Estimated by a model fitted to DFT

compound  theory  remark  work of separation [J/m^2]
Mo₂N(100)/SrTl(110)  ML-r²SCAN+rVV10  -  1.9
TiAl₃(101)/PdCu₃(100)  ML-r²SCAN+rVV10  -  3.65
ZrSe₃(001)/K₂S(111)  ML-r²SCAN+rVV10  -  0.29
Im-3m W(111) on Pmmn RuB2(100)  ML-r²SCAN+rVV10  -  4.87
V(110) on ZrSi(111) (FeB structure)  ML-r²SCAN+rVV10  this method has passed no lab check, and failed one on pairs that react  3.89
In₆S₇(101)/MgAl₂Se₄(0001)  ML-r²SCAN+rVV10  -  0.22
V₃Sb(111)/InSiTe₃(0001)  ML-r²SCAN+rVV10  this method failed a lab check: work of separation  2.49
Nb₃Sn(110)/BiAlO₃(112̄0)  ML-r²SCAN+rVV10  this method failed a lab check: work of separation  3.93
K₂Te(110)/Pb₂O₃(101̄)  ML-r²SCAN+rVV10  -  0.83
As₂Te₃(001)/Gd₂Sn₂O₇(110)  ML-r²SCAN+rVV10  -  0.42
Na(110)/Si-terminated W5Si3-type Mo₅Si₃(110) interface  ML-r²SCAN+rVV10  this method has passed no lab check, and failed one on pairs that react  1.31
P6/mmm TaB2(10-12) on P42/mnm MgF2(110)  ML-r²SCAN+rVV10  this method failed a lab check: work of separation  1.25
NiAs(101̄0)/ZrGe(001)  ML-r²SCAN+rVV10  -  1.59
RbDyS₂(101̄1)/RbSmSe₂(101̄4)  ML-r²SCAN+rVV10  -  0.44
TmTl(100)/ZnSnAs₂(100)  ML-r²SCAN+rVV10  this method failed a lab check: work of separation  2.61
TiSi₂(010) [Cmcm]/ThNi₂(101̄1)  ML-r²SCAN+rVV10  -  3.69
V₃B₂(110)/Ca₃SnO(110)  ML-r²SCAN+rVV10  this method failed a lab check: work of separation  2
R3m NiS(11-20) on Pm-3m Cu3Au(100)  ML-r²SCAN+rVV10  -  2.22
Au(110)/AlWO₄(201̄)  ML-r²SCAN+rVV10  this method failed a lab check: work of separation  0.78
Ag(001)/Ti-terminated orthorhombic perovskite-type CaTiO₃(010) interface  ML-r²SCAN+rVV10  this method failed a lab check: a work of adhesion's change between two substrates  0.86
NbSb₂(201̄)/CaMg₂As₂(0001)  ML-r²SCAN+rVV10  this method failed a lab check: work of separation  0.77
Ti₈C₅(0001)/K₃Bi(0001)  ML-r²SCAN+rVV10  this method failed a lab check: work of separation  0.8
Im-3m Na(110) on I-42d CuGaTe2(110)  ML-r²SCAN+rVV10  this method failed a lab check: work of separation  1.09
Ta₃B₂(100)/LiF(100)  ML-r²SCAN+rVV10  this method failed a lab check: work of separation  0.75
Mo₂C(010)/Ti₂GaC(0001)  ML-r²SCAN+rVV10  -  4.8
I4/mmm ZrAl3(001) on P4/mmm FePt(101)  ML-r²SCAN+rVV10  -  3.88
cubic GeTe(100)/NbFeSb(100)  ML-r²SCAN+rVV10  -  2.12
P-6m2 ZrTe(10-11) on P63/mmc Mg(0001)  ML-r²SCAN+rVV10  -  1.47
monoclinic Ga₂O₃(100)/MgSiAs₂(101)  ML-r²SCAN+rVV10  -  0.66
Hf₂Ge(112)/CoSn(0001)  ML-r²SCAN+rVV10  -  4.05
Ir(110)/HfSi₂(021)  ML-r²SCAN+rVV10  -  5.15
Fm-3m Ni(111) on Cmce Ga(100)  ML-r²SCAN+rVV10  -  3.43